Estimates, from a fitted model

Table. ML-estimated dielectric constant.
Na0.3Tb1.96Y0.04O2.92: 18.3
Al0.9In0.1N: 9.7
samarium erbium gallium oxide (Sm$_{2}$ErGaO$_{6}$): 16.4
cadmium chromium molybdenum oxide (CdCrMoO$_{6}$) (P2$_{1}$2$_{1}$2, orthorhombic): 16.6
Al1 Ge1 Na1 O4 (I-4, tetragonal): 6.0
cerium ruthenium oxide (CeRuO$_{4}$): 26.2
titanium copper oxide (TiCuO$_{3}$): 19.1
CsTa₀.₄₆Nb₀.₅₄O₃: 44.6
AsO7V: 6.8
calcium titanium oxide (CaTi$_{2}$O$_{5}$): 36.2
H5 Mo2 O8 Y1: 9.8
Mg0.3Mn0.7O3Tb: 17.3
I1 S4 Sm3: 15.8
Ca2 Ge2 O14 V2 Zn3: 12.3
strontium hafnium lead oxide (SrHf$_{2}$PbO$_{6}$): 53
calcium magnesium cadmium telluride (Ca$_{2}$MgCdTe$_{4}$): 14.7
gallium scandium nitride (Ga$_{0.9}$Sc$_{0.1}$N): 10.9
Ba₂In₀.₉₅Sr₀.₀₅NbNd₀.₀₃₆O₆.₀₅₄ (Fm-3m, #225): 31.3
europium bismuth oxide (Eu$_{3}$Bi$_{5}$O$_{12}$): 21.5
lead titanium hafnium oxide (PbTi$_{0.4}$Hf$_{0.6}$O$_{3}$): 277
YHf2CrO7: 20.7
aluminum palladium carbide (Al$_{4}$PdC$_{4}$): 14.9
Ba2Ho0.6Er0.4NbCe0.018O6.036: 39.4
sodium orthophosphate: 6.7
Ba1 Ca1 Mg1 O6 Te1 (Fm-3m, cubic): 13.8
K8CeO6: 10.5
O9 Si3 Sr1 Zr1: 8.0
HfTe$_{3.75}$Se$_{1.25}$: 29.9
Cs1 La1 P2 S7: 9.4
Nb1 S6 Si1 Tb1: 15.0
In6O15SiTaYb: 21.1
Nb1 O8 Sb1 Te2: 35.3